Properties predicted by machine learning for materials that may not exist (not first-principles results):

When a Cu3Au(111)/Nb2C(01−12) stack is calculated with ML-r2SCAN+rVV10 (remark: this method failed a lab check), the work of separation is 3.2 J/m².
When an Au(111)/VSi2(11−21) stack is calculated with ML-r2SCAN+rVV10 (remark: this method failed a lab check), the work of separation is 2.5 J/m².
We ran ML-r2SCAN+rVV10 on La(001) on Si-ended RuSi(111) (caesium chloride structure) (remark: this method failed a lab check) and found that its work of separation is 3.1 J/m².
We ran ML-r2SCAN+rVV10 on a Co(0001)/N-terminated Ta2N(0001) stack (remark: this method failed a lab check) and found that its work of separation is 2.7 J/m².